Estimated by a model fitted to DFT

1. o-hafnium oxide in Pca2_1, #29, Ta-on-Hf substitution next to an interstitial vanadium atom: estimated HSE06 binding energy (positive if they attract) (Ta_Hf(-2) + vanadium_i(-1) → Ta_Hf–vanadium_i(-3)) 1.13 eV
2. IGZO in P2/m, #10, Ge_Ga-V_O pair, an ordered alloy: ML-estimated HSE06 binding energy (positive if they attract) (Ge_Ga(+1) + v_O(0) → Ge_Ga–v_O(+1)) 0.27 eV
3. m-zirconia, B_Zr-C_O pair: surrogate HSE06 binding energy (positive if they attract) (B_Zr(-1) + C_O(+4) → B_Zr–C_O(+3)) 4.28 eV
4. HfZrO4 in Pc, Zn on Hf's site next to interstitial Hf, an ordered alloy: estimated HSE06 binding energy (positive if they attract) (Zn_Hf(-2) + Hf_i(+2) → Zn_Hf–Hf_i(0)) 2.05 eV
5. hexagonal boron nitride, B_N-Ge_B pair: estimated HSE06 binding energy (positive if they attract) (B_N(-1) + Ge_B(0) → B_N–Ge_B(-1)) 2.97 eV
6. zincblende indium phosphide in F-43m, #216, K_In-K_In pair: estimated HSE06 binding energy (positive if they attract) (K_In(-2) + K_In(-2) → K_In–K_In(-4)) -1.03 eV
7. alpha-quartz silica, Ba_Si-O_i pair: surrogate HSE06 binding energy (positive if they attract) (Ba_Si(0) + O_i(0) → Ba_Si–O_i(0)) 2.65 eV
8. MgO in Fm-3m, Sb on Mg's site next to Se on O's site: ML-estimated HSE06 (remark: shallow levels aren't counted) transition level above valence band (+2/+1) 2.97 eV
9. zinc-blende GaAs in F-43m, Mn on Ga's site next to P on As's site: ML-estimated HSE06 (remark: shallow levels aren't counted) transition level above valence band (+1/0) 0.02 eV
10. zincblende aluminum arsenide, Sn_Al-Li_i pair: ML-HSE06 binding energy (positive if they attract) (Sn_Al(+1) + Li_i(+1) + 2 e⁻ → Sn_Al–Li_i(0)) 0.13 eV
11. θ-alumina, B_Al-H_i pair: estimated HSE06 binding energy (positive if they attract) (B_Al(0) + H_i(+1) → B_Al–H_i(+1)) 0.64 eV
12. CuAu-I ordered GaInAs2, Zn_In-Mn_i pair, an ordered alloy: ML-HSE06 (remark: shallow levels aren't counted) transition level below conduction band (+1/0) 0.03 eV
13. zincite (zinc oxide), Ag_Zn-V_O pair: ML-estimated HSE06 binding energy (positive if they attract) (between neutral defects) 1.59 eV
14. calcium fluoride in Fm-3m, #225, S_F-V_F pair: ML-predicted HSE06 binding energy (positive if they attract) (S_F(0) + v_F(+1) → S_F–v_F(+1)) 0.84 eV
15. anatase titanium dioxide in I4_1/amd, #141, Sc_Ti-Mn_i pair: ML-estimated HSE06 (remark: shallow levels aren't counted) transition level above valence band (+1/0) 2.95 eV
16. w-aluminum nitride, C_N-Fe_Al pair: estimated HSE06 (remark: shallow levels aren't counted) transition level above valence band (+1/0) 0.7 eV
17. beta-silicon nitride in P6_3/m, #176, Al_Si-Y_Si pair: surrogate HSE06 (remark: shallow levels aren't counted) transition level above valence band (-1/-2) 1.78 eV
18. garnet YAG, V_O-mediated C_O diffusion, net charge 0: ML-r²SCAN migration barrier 1.84 eV
19. CdTe in F-43m, S migration by the vacancy mechanism, zinc-blende, on Te's site, paired with a vacancy of Te, charge +2: ML-estimated r²SCAN migration barrier 1.15 eV
20. rutile tin dioxide, Bi interstitial migration, triply positive: ML-r²SCAN migration barrier 1.54 eV
21. beta-Ga2O3 in C2/m, Mg on Ga's site next to interstitial Cu: estimated HSE06 binding energy (positive if they attract) (Mg_Ga(-1) + Cu_i(+1) → Mg_Ga–Cu_i(0)) 0.67 eV
22. tetragonal tin monoxide, vanadium interstitial migration, triply positive: ML-predicted r²SCAN migration barrier 0.96 eV
23. zinc-blende SiGe in F-43m, S on Si's site next to Sb on Si's site, an ordered alloy: ML-estimated HSE06 (remark: shallow levels aren't counted) transition level above valence band (+3/+2) 0.1 eV
24. Cu2O in Pn-3m, Al migration by the interstitial mechanism, cuprite, charge +3: surrogate r²SCAN migration barrier 0.74 eV
25. wurtzite gallium nitride, Na_Ga-Ni_Ga pair: ML-predicted HSE06 (remark: shallow levels aren't counted) transition level below conduction band (0/-1) 2.39 eV
26. 3C-silicon carbide, V_Si-mediated Nb_Si diffusion, doubly positive: ML-predicted HSE06 migration barrier 6.52 eV
27. cubic boron arsenide, Li_B-Fe_i pair: ML-estimated HSE06 (remark: shallow levels aren't counted) transition level above valence band (+1/0) 0.05 eV
28. diamond cubic Si in Fd-3m, interstitial H next to interstitial Ni: ML-HSE06 binding energy (positive if they attract) (H_i(+1) + Ni_i(0) → H_i–Ni_i(+1)) 0.26 eV